Surrogate-model predictions

- hexagonal NbSe2(0001)/orthorhombic Ir2Si(001) interface: ML-estimated r2SCAN+rVV10 work of separation 1.28 J/m²
- Co(0001)–NaTaO3(120) (orthorhombic perovskite structure) interface: ML-estimated r2SCAN+rVV10 (remark: this method failed a lab check: a work of adhesion's change between two substrates) work of separation 1.08 J/m²
- monoclinic CoGe(110)/hexagonal Cd(10-11) interface: ML-estimated r2SCAN+rVV10 work of separation 2.25 J/m²
- hexagonal Co(10-11)/full-Heusler Co2FeAl(110) interface: ML-estimated r2SCAN+rVV10 work of separation 4.92 J/m²
- Ru(0001)–BaF2(110) (fluorite structure) interface: ML-estimated r2SCAN+rVV10 (remark: this method failed a lab check: a work of adhesion's change between two substrates) work of separation 0.5 J/m²
- L12 ScRh3(100)/face-centered cubic Pd(110) interface: ML-estimated r2SCAN+rVV10 work of separation 4.08 J/m²
- P-3m1 Nd2O2S(0001) on Fm-3m RbBr(100): ML-estimated r2SCAN+rVV10 work of separation 0.37 J/m²
- Fm-3m Ag(111) on Pm-3n W(100): ML-estimated r2SCAN+rVV10 work of separation 3.26 J/m²
- rhombohedral Al2O3(0001)/hexagonal SrCuAs(0001) interface: ML-estimated r2SCAN+rVV10 work of separation 1.38 J/m²
- trigonal Ti2O(01-11)/orthorhombic AlGaN2(100) [wurtzite (11-20)] interface: ML-estimated r2SCAN+rVV10 (remark: this method failed a lab check: work of separation) work of separation 2.55 J/m²
- tetragonal FeNi(100)/B2 NdCd(100) interface: ML-estimated r2SCAN+rVV10 work of separation 3.36 J/m²
- orthorhombic PtGe2(010)/tetragonal AgIn5Se8(001) interface: ML-estimated r2SCAN+rVV10 (remark: this method failed a lab check: work of separation) work of separation 0.62 J/m²
- orthorhombic Cu2GeTe3(010)/B2 YbIn(110) interface: ML-estimated r2SCAN+rVV10 work of separation 1.34 J/m²
- orthorhombic BaAg2(121)/cubic LaP(100) interface: ML-estimated r2SCAN+rVV10 (remark: this method failed a lab check: work of separation) work of separation 1.04 J/m²
- I4/mmm Gd2BiO2(101) on P63mc PbI2(0001) [4H polytype]: ML-estimated r2SCAN+rVV10 (remark: this method failed a lab check: work of separation) work of separation 0.31 J/m²
- Pmn21 WTe2(001) on P63/mmc MnTe(0001): ML-estimated r2SCAN+rVV10 (remark: this method failed a lab check: work of separation) work of separation 0.25 J/m²
- tetragonal Ti4O5(001)/matlockite-type PbBrF(001) interface: ML-estimated r2SCAN+rVV10 (remark: this method failed a lab check: work of separation) work of separation 0.71 J/m²
- hexagonal ScB2(10-11)/face-centered cubic Ag(100) interface: ML-estimated r2SCAN+rVV10 work of separation 2.25 J/m²
- Cmcm ScGe(010) on Pm-3n Nb3Ge(111): ML-estimated r2SCAN+rVV10 work of separation 2.78 J/m²
- orthorhombic Y4C5(110)/orthorhombic CuTe(001) interface: ML-estimated r2SCAN+rVV10 work of separation 1.06 J/m²
- cubic YNiBi(110)/B1 CdO(100) interface: ML-estimated r2SCAN+rVV10 work of separation 1.68 J/m²
- orthorhombic HfSi(210)/cubic Nb3Sn(100) interface: ML-estimated r2SCAN+rVV10 work of separation 3.73 J/m²
- α-Ta(110)/orthorhombic HfTe5(010) interface: ML-estimated r2SCAN+rVV10 work of separation 1.76 J/m²
- orthorhombic Sb2Se3(101)/NaCl-type TbN(100) interface: ML-estimated r2SCAN+rVV10 work of separation 0.54 J/m²
- tetragonal TiAlN2(001) [rock salt (100)]/tetragonal BaSrTi2O6(110) [perovskite (100)] interface: ML-estimated r2SCAN+rVV10 (remark: this method failed a lab check: work of separation) work of separation 3.78 J/m²
- Y(0001)–LaAlO3(11−20) (rhombohedral perovskite structure) interface: ML-estimated r2SCAN+rVV10 (remark: this method failed a lab check: a work of adhesion's change between two substrates) work of separation 2.33 J/m²
- cubic BaSnO3(110)/cubic Y2Ti2O7(110) interface: ML-estimated r2SCAN+rVV10 work of separation 1.24 J/m²
- cubic HoTe(100)/skutterudite CoSb3(110) interface: ML-estimated r2SCAN+rVV10 (remark: this method failed a lab check: work of separation) work of separation 1.39 J/m²
- L12 PaIr3(100)/4H SiC(11-20) interface: ML-estimated r2SCAN+rVV10 (remark: this method failed a lab check: work of separation) work of separation 3.82 J/m²
- Pnma TlF3(101) on Fd-3m C(110): ML-estimated r2SCAN+rVV10 work of separation 1.51 J/m²
- cubic GeTe(100)/cubic CuCl(100) interface: ML-estimated r2SCAN+rVV10 work of separation 0.49 J/m²
- orthorhombic Zr3AlN(001)/cubic LaMg(110) interface: ML-estimated r2SCAN+rVV10 work of separation 2.07 J/m²